Crystal & Symmetry & Case & Theory & Remark & Result \\
\hline
Si1−xGex (x = 0.46875)/CdxMg1−xSe (x = 0.0625), coherently strained to (110)-oriented GaAs & - & - & ML-HSE06 + spin-orbit coupling & this method failed a lab check & barrier height for electrons going from the first layer to the second layer 0.33 eV \\
amorphous As45Si12Te43 & - & - & ML-r2SCAN+D3 & a learned potential made the glass & predicted bandgap energy with band tails omitted 1.17 eV \\
Cr4YC4 & I4/m & (121) slab & ML-r²SCAN & - & work function Φ 3.99 eV \\
Ru3Mg/a-Al2O3 interface & - & - & ML-r²SCAN & a learned potential made the glass & unrelaxed work of separation 2.00 J/m² \\
PtSe2 monolayer on a Sb (01-12) electrode & - & - & ML-r2SCAN+rVV10 with HSE06 band edges & this method failed a lab check & electron injection barrier 0.59 eV \\
Au2O2F6 & P-1 & - & ML-r²SCAN & - & clamped-ion dielectric permittivity ε(∞) 3.81 \\
Nb2HgTe4 & P3m1 & - & ML-r2SCAN+rVV10 & - & formation energy -0.42 eV/atom \\
CuMg2TeS4 & I-4 & Br on S's site & ML-r2SCAN with HSE06 band edges & further charges may be stable & E(-/0) - E_VBM 0.98 eV \\
MoSmO4Br & C2/m & - & ML-r2SCAN+rVV10 & 4f levels left out & predicted band-gap energy 2.07 eV \\
InYCa2Te5 & Cmc21 & (001) slab, from the bulk band edges & ML-r2SCAN+rVV10 & - & valence band maximum below the vacuum level 5.45 eV \\
Cs6PbF8 & R-3 & - & ML-r²SCAN & - & formation energy -2.80 eV/atom \\
tetragonal MgF2 (100)/cubic ZnSe (110) interface & - & - & ML-r2SCAN+rVV10 with HSE06 band edges & - & barrier height for holes going from the film to the substrate -5.60 eV \\